Estimates, from a fitted model

For each compound: ML-estimated band-gap energy [eV]; ML-estimated hardness [GPa]; ML-estimated enthalpy of formation from the elements [eV/atom]
KNa0.95Al2Cu0.05As2S9: 2.39, 1.71, -0.8
Bi4Ti(SeO)4: 0.52, 1.81, -1.1
KDy5BaO9: 4.96, 7.7, -3.6
NaBi0.7As0.3Se2: 0.79, 0.95, -0.67
V2SiTe4: 0.26, 2.78, -0.44
RbP3O8: 7.55, 3.66, -2.4
K2Cu0.95AsPt0.05: 1.26, 1.24, -0.41
Na2LiCrF6: 4.37, 2.98, -3.1
Mn0.03Hg0.97Ag4Ge2S7: 1.73, 1.72, -0.30
Lu2CuB4S10: 2.30, 5.3, -1.0
Nd0.4Pr0.6VO4 (P21/c): 3.21, 5.6, -3.1
ZnIn4Sb4S: 0.45, 2.56, -0.25
Ag3As0.79Sb0.21S3: 2.01, 1.04, -0.17
Sm0.92Eu0.08MnSe2ClO6: 3.56, 2.86, -1.9
Eu0.2Sr0.8Se: 2.54, 2.04, -2.3
In0.6Ga0.4NO0.05: 1.72, 10.5, -0.37